Surrogate-model predictions

ML-predicted HSE06 hybrid DFT run on α-SnO [P4/nmm], interstitial beryllium complexed with germanium replacing tin finished: E_bind ((Ge(Sn)-Be(i))^{+2} formed from Ge(Sn)^{0} + Be(i)^{+2}, > 0 is attractive) = 0.21 eV
ML-HSE06 hybrid DFT run on 4H-SiC, interstitial potassium complexed with titanium replacing silicon (remark: shallow levels aren't counted) finished: (+1/0) level relative to the valence band maximum = 2.45 eV
ML-predicted HSE06 hybrid DFT run on GaN [P63mc], gallium-vacancy-assisted migration of gallium-site niobium, wurtzite, 3- charge state finished: migration barrier = 2.64 eV
ML-r2SCAN meta-GGA run on TiSi2 [Fddd], F(i) diffusion, C54 finished: migration barrier = 0.74 eV
ML-estimated HSE06 hybrid DFT run on wurtzite AlN [P63mc], La on Al's site next to Zn on Al's site finished: E_bind (neutral pair from neutral constituents, > 0 is attractive) = 0.5 eV
surrogate HSE06 hybrid DFT run on Ga2O3 [C2/m], Mn(i) diffusion, β-phase, 1+ charge state finished: migration barrier = 0.32 eV
ML-HSE06 hybrid DFT run on HfO2 [P21/c], B migration by the interstitial mechanism, monoclinic, charge -1 finished: migration barrier = 1.9 eV
surrogate HSE06 hybrid DFT run on c-BN, beryllium replacing boron complexed with barium replacing boron finished: E_bind (Fermi level at the valence band maximum, > 0 is attractive) = 1.67 eV
ML-predicted HSE06 hybrid DFT run on ordered Hf0.5Zr0.5O2 [Pc], scandium replacing zirconium complexed with beryllium replacing hafnium, an ordered alloy finished: E_bind ((Be(Hf)-Sc(Zr))^{+1} formed from Be(Hf)^{+1} + Sc(Zr)^{0}, > 0 is attractive) = 1.13 eV
estimated HSE06 hybrid DFT run on InGaZnO4 [P2/m], Be on Ga's site next to W on In's site, an ordered alloy (remark: shallow levels aren't counted) finished: (+1/0) level's depth below the conduction band minimum = 0.02 eV
ML-estimated HSE06 hybrid DFT run on monoclinic ZrO2 [P21/c], native zirconium interstitial complexed with germanium replacing zirconium finished: E_bind (Fermi level at the host's own trapped hole's level, > 0 is attractive) = 0.54 eV
ML-r2SCAN meta-GGA run on BeO [P63mc], P(i) diffusion, wurtzite, 5+ charge state finished: migration barrier = 3.54 eV
surrogate HSE06 hybrid DFT run on B1 MgO, copper replacing magnesium complexed with cadmium replacing magnesium finished: E_bind ((Cd(Mg)-Cu(Mg))^{0} formed from Cd(Mg)^{0} + Cu(Mg)^{0}, > 0 is attractive) = 0.15 eV
surrogate r2SCAN meta-GGA run on In2O3 [Ia-3], Mo(i) diffusion, bixbyite, 3+ charge state finished: migration barrier = 1.78 eV
ML-estimated HSE06 hybrid DFT run on low quartz (SiO2), interstitial hydrogen complexed with antimony replacing silicon (remark: shallow levels aren't counted) finished: (0/−2) level relative to the valence band maximum = 6.75 eV
surrogate HSE06 hybrid DFT run on rutile SnO2 [P42/mnm], vacancy of Sn next to interstitial Li (remark: shallow levels aren't counted) finished: (−2/−3) level relative to the valence band maximum = 1.78 eV
ML-estimated HSE06 hybrid DFT run on α-Al2O3, interstitial beryllium complexed with lanthanum replacing aluminum finished: E_bind ((La(Al)-Be(i))^{-1} formed from La(Al)^{0} + Be(i)^{0} + e⁻, > 0 is attractive) = 0.43 eV
surrogate HSE06 hybrid DFT run on 2H-MoS2, zinc replacing molybdenum complexed with strontium replacing molybdenum finished: E_bind ((Sr(Mo)-Zn(Mo))^{-1} formed from Sr(Mo)^{0} + Zn(Mo)^{-1}, > 0 is attractive) = 1.39 eV
surrogate HSE06 hybrid DFT run on diamond-cubic Ge, tellurium substitutional complexed with a bismuth substitutional (remark: shallow levels aren't counted) finished: (+3/+1) level relative to the valence band maximum = 0.24 eV
ML-estimated HSE06 hybrid DFT run on cubic diamond (C), silicon substitutional complexed with a cobalt substitutional (remark: shallow levels aren't counted) finished: (+2/+1) level's depth below the conduction band minimum = 4.93 eV
ML-predicted r2SCAN meta-GGA run on Pt [Fm-3m], platinum-vacancy-assisted migration of platinum-site potassium, fcc finished: migration barrier = 1.98 eV
ML-HSE06 hybrid DFT run on beta-Si3N4 [P63/m], tellurium replacing nitrogen complexed with oxygen replacing nitrogen finished: E_bind (neutral pair from neutral constituents, > 0 is attractive) = 2.64 eV
ML-estimated HSE06 hybrid DFT run on rutile GeO2 [P42/mnm], Al on Ge's site next to As on O's site (remark: shallow levels aren't counted) finished: (−1/−2) level relative to the valence band maximum = 2.88 eV
ML-estimated HSE06 hybrid DFT run on tungstenite (WS2) [P63/mmc], native tungsten interstitial complexed with titanium replacing tungsten finished: E_bind (Fermi level in the middle of the gap, > 0 is attractive) = 2.62 eV